β-Al0.75Ga1.25O3/β-Al0.5In0.5GaO3 interface, strained to β-AlIn0.25Ga0.75O3 (010) / an ML model of a dielectric-dependent hybrid + spin-orbit coupling (remark: this method failed a lab check) / CBO (β-Al0.5In0.5GaO3 relative to β-Al0.75Ga1.25O3) -0.9 eV
LiCoO2 (R-3m), Co vacancy, in the growth that favours it most / ML-r2SCAN with HSE06 band edges (remark: further charges may be stable) / formation energy ΔEf with the Fermi level at the center of the bandgap 2.5 eV
a-BBiLaOx (B:Bi:La = 42:34:24) / ML-r2SCAN+rVV10 (remark: a learned potential made the glass) / volumetric mass density 6.2 g/cm3
PbHfO3/PbTiO3 interface, strained to Sr0.5Ca0.5HfO3 (001) / an ML model of a dielectric-dependent hybrid + spin-orbit coupling (remark: this method failed a lab check) / CBO (PbTiO3 relative to PbHfO3) -0.8 eV
Mn2VS6 (C2/m) / ML-r2SCAN meta-GGA / modulus of rigidity (G) 19 GPa
In0.375Ga0.625As0.875Sb0.125/Cd0.6875Mg0.3125S0.9375Te0.0625 interface, strained to InP0.75Sb0.25 (001) / ML-HSE06 + spin-orbit coupling (remark: this method failed a lab check) / VBO (In0.375Ga0.625As0.875Sb0.125 relative to Cd0.6875Mg0.3125S0.9375Te0.0625) 1.3 eV
Ac3CuSnSe7 (P21) / ML-r2SCAN+rVV10, without spin-orbit coupling, over all directions / conduction-band effective mass 0.6 m_0
P63mc AlN(0001)A on Immm CsS(010) / ML-r2SCAN+rVV10 with HSE06 band edges / VBO (AlN relative to CsS) -2.1 eV